According to ML-DFT (r2SCAN), BaSrBe2O2Se2 (space group P3m1) has a static dielectric constant of 9.9.
At the ML-DFT-PBEsol level, BaSi$_{7}$N$_{10}$ (space group Pc) shows a static dielectric constant of 12.1.
At the ML-DFT (r2SCAN) level, BaNiAs$_{2}$O$_{7}$ (space group P$\bar{1}$) shows a static dielectric constant of 9.4.
According to ML-r²SCAN and HSE06, Sr$_{2}$Al$_{2}$O$_{5}$ (space group Pbca) has a static dielectric constant of 10.0.
At the ML-DFT (r2SCAN) level, La$_{2}$Tc$_{2}$O$_{7}$ (space group Fd$\bar{3}$m) shows a static dielectric constant of 22.7.
According to ML-r²SCAN and r²SCAN+rVV10, C18H18FNO (space group P-1) has a static dielectric constant of 3.71.
At the ML-r²SCAN and r²SCAN+rVV10 level, AsTeS (space group P2$_{1}$) shows a static dielectric constant of 13.7.
At the ML-DFT (r2SCAN) level, Rb8Ba3CdBr16 (space group Fd-3m) shows a static dielectric constant of 5.51.
At the ML-r²SCAN and r²SCAN+rVV10 level, ZnIn$_{2}$Te$_{2}$S$_{2}$ (space group P1) shows a static dielectric constant of 10.8.
According to ML-DFT (r2SCAN), sodium cadmium orthophosphate (space group Pnma) has a static dielectric constant of 7.2.
According to ML-r²SCAN+U, with HSE06's ε∞, FeVO4 (space group Cmmm) has a static dielectric constant of 132.
According to ML-r²SCAN+U, with HSE06's ε∞, dimagnesium silicate (space group Fd$\bar{3}$m) has a static dielectric constant of 7.6.
At the ML-r²SCAN+rVV10 level, Rb$_{2}$CaGe$_{2}$Te$_{4}$ (space group R$\bar{3}$m) shows a static dielectric constant of 46.2.
According to ML-r²SCAN and r²SCAN+rVV10, TeN$_{2}$ (space group C2/m) has a static dielectric constant of 14.6.
At the ML-r²SCAN+U, with HSE06's ε∞ level, In$_{2}$NaMnO$_{4}$ (space group C2/c) shows a static dielectric constant of 13.3.
According to ML-r²SCANh, TaNb2N5 (space group Cmcm) has a static dielectric constant of 41.9.
At the ML-DFT (r2SCAN) level, Tl$_{3}$P$_{6}$O$_{11}$ (space group P$\bar{3}$m1) shows a static dielectric constant of 9.4.
According to ML-r²SCAN+U and HSE06, Rb$_{2}$NaTiF$_{6}$ (space group Immm) has a static dielectric constant of 6.6.
According to ML-r²SCAN+U, with HSE06's ε∞, iron orthotantalate (space group Pccn) has a static dielectric constant of 45.5.
According to ML-r²SCAN+U, with PBEsol+U's ε∞, Mg$_{2}$MnO$_{4}$ (space group I4/mmm) has a static dielectric constant of 21.9.
At the ML-DFT (r2SCAN) level, LaInMoO$_{6}$ (space group P312) shows a static dielectric constant of 42.8.
According to ML-PBE0, BaY2O4 (space group Pnma) has a static dielectric constant of 18.2.
According to ML-hybrid DFT (HSE06), KRbLa$_{4}$Nb$_{2}$O$_{12}$ (space group P2$_{1}$/m) has a static dielectric constant of 19.4.
At the ML-DFT (r2SCAN) level, NaGaRh$_{4}$O$_{8}$ (space group F$\bar{4}$3m) shows a static dielectric constant of 10.1.